B0.47P0.36Y0.17O1.86 glass by ML-r²SCAN+rVV10 (remark: a learned potential made the glass) => density 2.81 g/cm³
SiAlBOxNy glass (Si:Al:B = 70:15:15, O:N = 50:50) by ML-r²SCAN+rVV10 (remark: a learned potential made the glass) => density 2.68 g/cm³
amorphous Pb82Al18 oxide by ML-r²SCAN+rVV10 (remark: a learned potential made the glass) => density 7.52 g/cm³
As25Sb28Te47 glass by ML-r²SCAN+rVV10 (remark: a learned potential made the glass) => density 5.70 g/cm³
amorphous Al61Ta24Ge15 oxide by ML-r²SCAN+rVV10 (remark: a learned potential made the glass) => density 4.91 g/cm³
amorphous Si59B28Ni7Zr6 oxynitride with 40% N by ML-r²SCAN+rVV10 (remark: a learned potential made the glass) => density 2.74 g/cm³
Hf0.52Ba0.25Al0.23O1.635 glass by ML-r²SCAN+rVV10 (remark: a learned potential made the glass) => density 6.88 g/cm³
B46Cu26Mo8Zr20 glass by ML-r2SCAN (remark: a learned potential made the glass) => density 6.89 g/cm³